Estimated by a model fitted to DFT

ML-DFT-HSE06 gives Co_i diffusion in HfO2 [Pca21] (polar orthorhombic, q=+1) a migration barrier of 2.05 eV.
ML-predicted DFT-HSE06 predicts that the (Hf_Al + Ta_Al) complex in α-Al2O3 [R-3c] has an E_bind (Hf_Al^+ + Ta_Al^+ -> (Hf_Al-Ta_Al)^2+, energy released on pairing) of -0.05 eV.